# Properties predicted by machine learning

ML-r²SCAN gives ordered BiBr<sub>0.25</sub>Cl<sub>0.75</sub>O<sub>3</sub> (Cm) (evaluated at temperature T = 300 K) a κ<sub>L</sub> (isotopically pure) of 0.86 W/m·K.

ML-r2SCAN+rVV10 predicts that Cd<sub>4</sub>ZnRb<sub>4</sub>Te<sub>6</sub>S<sub>3</sub> (Pmn2<sub>1</sub>) (temperature: 300) has an average LTC at 300 K excluding isotope scattering, from r2SCAN Boltzmann transport calculations of 0.44 W/m·K.

ML-r2SCAN+rVV10 gives Zn2SnTe4 (P21/c) (temperature: 300) an average LTC at 300 K excluding isotope scattering, from r2SCAN Boltzmann transport calculations of 2.20 W/m·K.

ML-r²SCAN gives trizinc diphosphide (Zn<sub>3</sub>P<sub>2</sub>) (Ia-3) (evaluated at temperature T = 300 K) a κ<sub>L</sub> (isotopically pure) of 1.91 W/m·K.

ML-r2SCAN+U predicts that WGa<sub>6</sub>Mn<sub>3</sub>O<sub>15</sub> (P6<sub>3</sub>mc) (evaluated at temperature T = 300 K) has a κ<sub>L</sub> (isotopically pure) of 5.5 W/m·K.

ML-r²SCAN predicts that GaLi<sub>2</sub>BS<sub>4</sub> (I-4) (evaluated at temperature T = 300 K) has a κ<sub>L</sub> (isotopically pure) of 12.4 W/m·K.

ML-r2SCAN+rVV10 gives Sr<sub>3</sub>CaSb<sub>2</sub>O (I4mm) (evaluated at temperature T = 300 K) a κ<sub>L</sub> (isotopically pure) of 2.84 W/m·K.

ML-r²SCAN gives Ba3Sc2TeO9 (P63mc) (at 300 K) a κ<sub>L</sub> (isotopically pure) of 1.90 W/m·K.

ML-r2SCAN+U predicts that VRb<sub>2</sub>O<sub>3</sub> (Cmcm) (evaluated at temperature T = 300 K) has a κ<sub>L</sub> (isotopically pure) of 2.00 W/m·K.

ML-r2SCAN+rVV10 gives VNaK<sub>2</sub>S<sub>4</sub> (Fddd) (evaluated at temperature T = 300 K) a κ<sub>L</sub> (isotopically pure) of 0.53 W/m·K.

ML-r2SCAN+rVV10 gives ordered Mg<sub>3</sub>As<sub>1.5</sub>P<sub>0.5</sub> (P-3m1) (temperature: 300) an average LTC at 300 K excluding isotope scattering, from r2SCAN Boltzmann transport calculations of 1.53 W/m·K.

ML-r2SCAN+rVV10 gives La<sub>2</sub>GeF<sub>2</sub> (P-3m1) (evaluated at temperature T = 300 K) a κ<sub>L</sub> (isotopically pure) of 4.5 W/m·K.

ML-r2SCAN+rVV10 gives Ba3RaSb2Te (P-1) (at 300 K) a κ<sub>L</sub> (isotopically pure) of 0.94 W/m·K.

ML-r²SCAN gives Ca<sub>4</sub>CdO<sub>5</sub> (P-4m2) (temperature: 300) an average LTC at 300 K excluding isotope scattering, from r2SCAN Boltzmann transport calculations of 13.0 W/m·K.

ML-r²SCAN predicts that Ga<sub>2</sub>Sr<sub>3</sub>N<sub>4</sub> (C2/c) (evaluated at temperature T = 300 K) has a κ<sub>L</sub> (isotopically pure) of 3.7 W/m·K.

ML-r²SCAN predicts that MoZnSr<sub>2</sub>O<sub>6</sub> (C2/m) has an average LTC at 300 K excluding isotope scattering, from r2SCAN Boltzmann transport calculations of 2.07 W/m·K.

ML-r²SCAN predicts that Ta<sub>3</sub>GdO<sub>6</sub> (P6<sub>3</sub>22) (temperature: 300) has an average LTC at 300 K excluding isotope scattering, from r2SCAN Boltzmann transport calculations of 27.5 W/m·K.

ML-r²SCAN gives ScSbO<sub>3</sub> (P2<sub>1</sub>/c) an average LTC at 300 K excluding isotope scattering, from r2SCAN Boltzmann transport calculations of 4.0 W/m·K.

ML-r²SCAN predicts that ordered CaHg<sub>0.5</sub>Mg<sub>0.5</sub>Se<sub>2</sub> (I-42m) (temperature: 300) has an average LTC at 300 K excluding isotope scattering, from r2SCAN Boltzmann transport calculations of 1.15 W/m·K.

ML-r²SCAN gives KRb35Si15Bi7As17 (Pnma) (temperature: 300) an average LTC at 300 K excluding isotope scattering, from r2SCAN Boltzmann transport calculations of 0.259 W/m·K.

ML-r2SCAN+rVV10 gives BiNa<sub>2</sub>SbSe<sub>4</sub> (I-4m2) an average LTC at 300 K excluding isotope scattering, from r2SCAN Boltzmann transport calculations of 1.24 W/m·K.

ML-r2SCAN+rVV10 predicts that CePbCs<sub>2</sub>Se<sub>4</sub> (Pccm) (evaluated at temperature T = 300 K) has a κ<sub>L</sub> (isotopically pure) of 0.88 W/m·K.

ML-r2SCAN+rVV10 gives K2CoTe2 (Ibam) (at 300 K) a κ<sub>L</sub> (isotopically pure) of 1.12 W/m·K.

ML-r2SCAN+rVV10 gives LiTl3Pa2Te6 (Cmm2) (at 300 K) a κ<sub>L</sub> (isotopically pure) of 0.58 W/m·K.

ML-r2SCAN+U predicts that BaSnP<sub>2</sub>O<sub>8</sub> (P-3) (evaluated at temperature T = 300 K) has a κ<sub>L</sub> (isotopically pure) of 2.14 W/m·K.

ML-r²SCAN predicts that BaSb2O6 (Fddd) has an average LTC at 300 K excluding isotope scattering, from r2SCAN Boltzmann transport calculations of 6.5 W/m·K.

ML-r2SCAN+rVV10 gives Cu<sub>12</sub>ZnSrK<sub>6</sub>S<sub>11</sub> (P-1) an average LTC at 300 K excluding isotope scattering, from r2SCAN Boltzmann transport calculations of 0.74 W/m·K.

ML-r²SCAN predicts that ordered Mg<sub>0.5</sub>Hg<sub>0.5</sub>Te<sub>0.5</sub>Se<sub>0.5</sub> (R-3m) has an average LTC at 300 K excluding isotope scattering, from r2SCAN Boltzmann transport calculations of 0.88 W/m·K.

ML-r²SCAN predicts that MoAc<sub>2</sub>SrO<sub>6</sub> (P2<sub>1</sub>/c) has an average LTC at 300 K excluding isotope scattering, from r2SCAN Boltzmann transport calculations of 2.25 W/m·K.

ML-r²SCAN gives Ga<sub>2</sub>In<sub>6</sub>PtO<sub>8</sub> (Fm-3m) (evaluated at temperature T = 300 K) a κ<sub>L</sub> (isotopically pure) of 11.9 W/m·K.

ML-r2SCAN+rVV10 gives TiCu<sub>2</sub>S<sub>3</sub> (P2<sub>1</sub>/m) an average LTC at 300 K excluding isotope scattering, from r2SCAN Boltzmann transport calculations of 2.93 W/m·K.

ML-r²SCAN predicts that CsYMnSe3 (Cmcm) (at 300 K) has a κ<sub>L</sub> (isotopically pure) of 1.52 W/m·K.